Output of a DFT surrogate for materials that may not exist:

- BaNiO₃(10-10)/hexagonal MnSe(0001) stack: ML-r2SCAN+rVV10 shortest distance across 2.75 Å
- P4/nmm CuMnAs(001) on P42/mnm SnO2(100): ML-r2SCAN+rVV10 shortest distance across 1.94 Å